Within ML-hybrid DFT (HSE06), monoclinic ZnCdS$_2$ in Cm, no. 8 is found to have a normal-incidence reflectivity from ε$_∞$ of 0.151.
Ca3ZnCoO6 in R-3c was studied in ML-hybrid DFT (HSE06), where its normal-incidence reflectivity from ε$_∞$ equals 0.131.